Surrogate-model predictions

Formula  Theory  Remark  Work of separation [J/m²]
film of RbLaSe2(0001) (R-3m) on Ga4GeO8(20-1) (C2/m)  estimated r2SCAN+rVV10  -  0.5
film of Re(10-11) (P6_3/mmc) on Ti6Ge5(110) (Ibam)  estimated r2SCAN+rVV10  -  5
film of Pb(100) (Fm-3m) on Fe2O3(0001) (R-3c)  estimated r2SCAN+rVV10  this method failed a lab check: work of separation  1.2
film of MoSi2(101) (I4/mmm) on HfS2(0001) (P-3m1)  estimated r2SCAN+rVV10  this method failed a lab check: work of separation  0.4
film of Ga(100) (Cmce) on WSe2(0001) (P6_3/mmc)  estimated r2SCAN+rVV10  this method failed a lab check: work of separation  0.4
film of CaAg(001) (Cmcm) on ScAs(100) (Fm-3m)  estimated r2SCAN+rVV10  -  1.3
film of CuAu3(110) (Pm-3m) on TlErS2(0001) (R-3m)  estimated r2SCAN+rVV10  this method failed a lab check: work of separation  0.7
P63/mmc NiSb(10-10) on P63/mmc BN(0001)  estimated r2SCAN+rVV10  this method failed a lab check: work of separation  0.3
Ti(0001) on W-ended W2B(001) (CuAl2 structure)  estimated r2SCAN+rVV10  this method has passed no lab check, and failed one on pairs that react  5.6
Cmcm Fe3Al2Si4(010) on P63/m Nb3Se4(10-10)  estimated r2SCAN+rVV10  -  2.1
film of HfTe3(001) (P2_1/m) on Ti(0001) (P6_3/mmc)  estimated r2SCAN+rVV10  -  2.2
I4/mcm Nb5Ge3(110) on P3121 GeO2(10-11)  estimated r2SCAN+rVV10  this method failed a lab check: work of separation  2.7
film of Mn2Au(001) (I4/mmm) on Ca2SiO4(100) (Pnma)  estimated r2SCAN+rVV10  this method failed a lab check: work of separation  1
film of NiB(010) (Cmcm) on CuBSe2(110) (I-42d)  estimated r2SCAN+rVV10  this method failed a lab check: work of separation  0.8
film of ZrPtGe(100) (Pnma) on HfH2(112) (I4/mmm)  estimated r2SCAN+rVV10  -  2.8
film of Sr2ZnN2(001) (I4/mmm) on BaTe3(001) (P-42_1m)  estimated r2SCAN+rVV10  -  0.7